Approximate values: calculated results with some random noise added.

The predicted upper bound to the energy barrier for migration in three dimensions for manganese interstitial migration in rhombohedral yttrium oxyfluoride (2+ charge state, unpaired electrons: 5) (remark: In r2SCAN the search met a form with two or more host atoms on other elements' sites, 2.6 eV under the path's top), using approximate r2SCAN, is about 3.47 eV.
In the approximate HSE06 description of Ca on La's site next to Hf on Al's site in rhombohedral LaAlO3 (R-3c), the E_bind (energy released on pairing) for neutral pair from neutral constituents is 4.91 eV.
The approximate r2SCAN value of the E_bind of the vacancy-impurity complex (attractive if > 0) for the gallium–vacancy pair moving on the silver sublattice in fcc silver is 0.1 eV.
The table lists the approximate HSE06 (0/2+) transition level below the conduction band for Zr on Si's site next to a vacancy of O in α-quartz SiO2 (P3221) (remark: Zr_Si–v_O(+2) may not be converged) as 4.8 eV.
Note on Al on Si's site next to N on O's site in HfSiO4 (I41/amd) (remark: the host may rearrange around Al_Si–N_O(+2)): metastable (1+/2+) double donor level below the conduction band with approximate HSE06 is about 4.4 eV.
For reference, the approximate r2SCAN (0/2+) transition level above the valence band for a hafnium dopant on a lanthanum site paired with hydrogen in an interstitial position in hexagonal lanthanum oxide is 2.5 eV.
Next is a boron dopant on a silicon site paired with antisite carbon on the silicon sublattice in 4H-silicon carbide (P6₃mc, no. 186), where approximate r2SCAN puts the (1-/0) acceptor level above the valence band at 0.35 eV.
Our approximate r2SCAN estimate of the segregation energy at the most favourable site for Ni in Ag at 800 K is -0.2 eV.
For a calcium dopant on a hafnium site paired with a magnesium dopant on a hafnium site in monoclinic hafnium oxide (P2₁/c, no. 14) (remark: the host may rearrange around Ca_Hf–Mg_Hf(-2)), the metastable (3-/2-) triple acceptor level below the conduction band expected from approximate HSE06 is 4.30 eV.
The approximate r2SCAN result for the diffusion barrier in the (1 0 0) plane (upper limit) of the yttrium–vacancy pair moving on the gallium sublattice in β-gallium oxide (3- charge state) (remark: r2SCAN's barrier changed by +0.34 eV from the smaller supercell to the larger, so it may not be converged in the cell's size; In r2SCAN a form with the empty site further from the guest, or the host further rearranged, lies up to 0.2 eV below the lowest compact form) is about 2.18 eV.
At the approximate HSE06 + SOC level, the segregation energy with respect to a bulk site for S substituting for Ge in an amorphous Ti₀.₅₀(Si,Ge)0.50 contact film on Si₀.₅Ge₀.₅ (sample 10, site 11, 6 Ti and 2 Si neighbors) is about -2.76 eV.
The approximate HSE06 result for the energy of segregation from the silicon interior to the interface of substitutional As on the Si site at the GaP/Si(001) interface (at a coverage of 1.69 × 10¹⁴ atoms cm⁻²) is -0.06 eV.
